Estimated by a model fitted to DFT

According to ML-estimated HSE06, substitutional Sn on the La site next to Ag occupying one La site in rhombohedral LaAlO3 (remark: shallow levels aren't counted) has a ε(-1/-3) − E_V of 4.06 eV.